Surrogate-model predictions for real and hypothetical materials.

When DyPdGe in Pmmn is calculated with ML-r2SCAN meta-GGA, the bare plasma frequency ω_pl is 3.12 eV.
We ran ML-r2SCAN meta-GGA on UZn2In4MoRh5 in Pm and found that its bare plasma frequency ω_pl is 2.34 eV.